Predictions of a model fitted to DFT for known or invented materials:

1. V3In7Ge3C (C2/m, #12), (001)-oriented surface: ML-r²SCAN work function 4.1 eV
2. CrLu/a-HfSiO4 interface: ML-r²SCAN (remark: a learned potential made the glass) unrelaxed work of separation 2.8 J/m²
3. MnTe(10-12) [P6_3/mmc] covered by CsF(100) [Fm-3m]: ML-r²SCAN+rVV10 (remark: this method failed a lab check) work of separation 0.3 J/m²
4. Y2C3Sb (Pc, #7): ML-r²SCAN shear modulus 42 GPa